We used a machine-learned model to estimate what the named method would give for every value below; these are not calculations or measurements. Some random noise has been added.

Applied to one Ni atom in an interstitial position captured by a vacancy on the Si sublattice in SiGe (F-43m), estimated HSE06 gives the binding energy (neutral pair relative to its separate neutral parts, positive if bound) as 2.8 eV.
If estimated HSE06 is used for Ni on the Si sublattice and interstitial vanadium side by side in SiGe (F-43m), the resulting association energy (energy released on pairing, with all species neutral) is 2.33 eV.
With exchange and correlation described by estimated r2SCAN+rVV10, the impurity-modified work of separation for the V(110)/paratellurite-type TeO2(101) interface with 8.1e14 atoms/cm² of Ti (remark: this method failed a lab check: a work of adhesion's change between two substrates) is 0.6 J/m².
The estimated r2SCAN functional places the segregation energy (dopant energy at the best interface site minus that inside the semiconductor) for the ErBi (relaxed from COD 1539423)/Si(110) interface with the Zn interstitial (remark: an idealized interface) at about -2.6 eV.
Here the pair binding strength (energy by which the neutral pair lies below its separate neutral constituents) for the S interstitial as a nearest neighbour of C at a site normally held by Sb in zinc-blende GaSb is given by estimated HSE06 as 0.94 eV.
Evaluating the relaxed interfacial work of separation for Cd(0001) on B-ended CuAl2-type Mo2B(001) with Al at an areal density of 3.3 nm^-2 trapped beneath the film (remark: not checked against measurements) with estimated r2SCAN gives 1.6 J/m2.
Entry for an extra C atom between lattice sites in the first coordination shell of substitutional Te on the Si site in silicon: estimated HSE06 pairing energy (isolated neutral defects minus neutral pair, positive if bound) = 0.72 eV.
For the segregation energy (negative when the best interface site is more stable than a site inside the semiconductor) for a substitutional Ge atom placed at the Hf4CuSi4-on-Si(110) interface (remark: an idealized interface), the estimated r2SCAN value is about 0.0 eV.
The short answer is that the estimated HSE06 pair binding energy (neutral charge states, negative if unbound) for a defect pair in Al2O3 (C2/m) with the Te_O substitutional defect next to the Ag interstitial is about -0.2 eV.
Result for the defect in Si (Fd-3m) made by adding the Ag interstitial to the vacancy-centred Se2V cluster, estimated HSE06 level, interstitial binding energy (relative to the existing neutral cluster and a distant neutral interstitial, positive if bound): 3.3 eV.
Density functional theory with estimated r2SCAN puts the work of separation (relaxed separated slabs minus the joined interface, per unit area, with the impurity on its preferred side) for the Ce(111)/delafossite-type PtCoO2(11-20) stack with C at 10.4 atoms per nm² between the layers (remark: not checked against measurements) at 1.77 J/m².
The pair binding energy (neutral charge states, negative if unbound) obtained with estimated HSE06 for bulk 2H-MoS2 containing Zr at an interstitial site and Sb substituting for S as nearest neighbours is 1.2 eV.
Applied to a film of Cu(001) on Sr-ended cubic perovskite-type SrMoO3(001) with N impurities at 1.4e15 cm⁻² at the interface (remark: not checked against measurements), estimated r2SCAN gives the relaxed work of separation (impurity left on the energetically preferred surface) as about 0.10 J/m².
For As on the O sublattice and the C_i defect on neighbouring sites in TiO2 (I41/amd), the neutral complex binding energy at the estimated HSE06 level of theory is 1.2 eV.
According to estimated HSE06, the defect binding energy (pair and separate parts all uncharged, positive means bound) for the nearest-neighbour pair of one La atom in place of a host In atom and substitutional H on the O site in crystalline InGaZnO4, with Ga and Zn ordered in rows equals -0.1 eV.
